Surrogate-model predictions

I4/mmm Bi2O2Te(101) on F-43m AlAs(111)A; estimated r2SCAN+rVV10; ideal work of separation 1.43 J/m2
hexagonal WC(10-11) on a rhombohedral RbSmS2(0001) substrate; estimated r2SCAN+rVV10 (remark: this method failed a lab check: work of separation); ideal work of separation 0.33 J/m2
P63/mmc CaIn2P2(10-10) on Fd-3m Ge(110); estimated r2SCAN+rVV10; ideal work of separation 0.95 J/m2
tetragonal AgInSe2(110) on a tetragonal Ba3SiO5(001) substrate; estimated r2SCAN+rVV10; ideal work of separation 0.79 J/m2
C15 NdMg2(100) on a zircon-type HfSiO4(110) substrate; estimated r2SCAN+rVV10 (remark: this method failed a lab check: work of separation); ideal work of separation 1.35 J/m2
orthorhombic Mg2SiO4(100) on an orthorhombic TlF3(010) substrate; estimated r2SCAN+rVV10; ideal work of separation 1.27 J/m2
interface between Re(0001) and orthorhombic perovskite-type NaTaO3(010); estimated r2SCAN+rVV10 (remark: this method failed a lab check: a work of adhesion's change between two substrates); ideal work of separation 0.73 J/m2
monoclinic TaAs2(20-1) on a hexagonal Ti3Se4(10-10) substrate; estimated r2SCAN+rVV10; ideal work of separation 1.46 J/m2